Throughout this document, values are a machine-learned model's estimates of what the named functional would produce, not calculations or measurements. Some random noise has been added.

For the Be (0001)/B-terminated TaB2 (0001) (aluminium diboride structure) junction incorporating a sheet density of 1.2e15 S atoms per cm² (remark: this method has passed no lab check, and failed one on pairs that react), estimated r²SCAN+rVV10 gives the relaxed work of separation (cost per unit area of detaching the film, with the impurity on the more favourable face) as 1.19 J m-2.
The impurity-modified work of separation that estimated r²SCAN+rVV10 assigns to Zn (0001) on AlF3 (11-20) (rhombohedral trifluoride structure) with a sheet density of 1.2e15 S atoms per cm² between them (remark: this method failed a lab check: a work of adhesion's change between two substrates) is 0.5 J m-2.
Note on the Au (111)/ReO3 (110) (rhenium trioxide structure) interface with 5.1 atoms of B per square nanometre (remark: this method has passed no lab check, and failed one on pairs that react): relaxed work of separation with estimated r²SCAN+rVV10 is about 0.8 J m-2.
The entry for an overlayer of Mo (110) on TaN-terminated Ta2N (10-11) (ε-Fe2N structure) with C at a dose of 1.1e15 cm^-2 at the buried interface (remark: not checked against measurements) records the estimated DFT-r2SCAN relaxed work of adhesion as about 2.5 J m-2.
For LaAlO3 (11-20) (rhombohedral perovskite structure) covered first with 3.7 N atoms per square nanometre and then with Na (110) (remark: this method failed a lab check: a work of adhesion's change between two substrates), the relaxed separation work (lower of the values for leaving the impurity on the film or on the substrate) at the estimated r²SCAN+rVV10 level of theory is about 1.3 J m-2.
Density functional theory with estimated DFT-r2SCAN puts the relaxed separation work for an interface holding 1/4 ML of B between Au (001) and TaB (101) (CrB structure) (remark: not checked against measurements) at 2.50 J m-2.
According to estimated r²SCAN+rVV10, the work of separation after relaxation for Ni (001) bonded to TiO2 (110) (rutile structure) with 6.5 atoms/nm² of B in between (remark: this method failed a lab check: a work of adhesion's change between two substrates) equals about 1.7 J m-2.
For the relaxed work of separation (cost per unit area of detaching the film, with the impurity on the more favourable face) for a film of Pt (001) on O-terminated PdCoO2 (0001) (delafossite structure) with B at 13.4 atoms per nm² at the interface (remark: not checked against measurements), the estimated DFT-r2SCAN value is 3.7 J m-2.
The table lists the estimated DFT-r2SCAN work of separation after relaxation for Ga (010) on Al2O3 (01-12) (corundum structure) with 5.1e14 F atoms per square centimetre trapped beneath the film (remark: not checked against measurements) as 1.2 J m-2.
Note that the estimated DFT-r2SCAN work of separation (relaxed, with the impurity staying on whichever surface gives the lower energy) for the interface between Ni (111) and ZrO2 (101) (tetragonal zirconia structure) containing 4.4e14 B atoms per square centimetre (remark: not checked against measurements) is 1.6 J m-2.
As for the Cu (001)/TaN (001) (rock salt structure) boundary decorated with 10.4 Cr atoms per square nanometre (remark: this method has passed no lab check, and failed one on pairs that react), the work of separation (relaxed separated slabs minus the joined interface, per unit area, with the impurity on its preferred side) with estimated r²SCAN+rVV10 comes out at 3.94 J m-2.
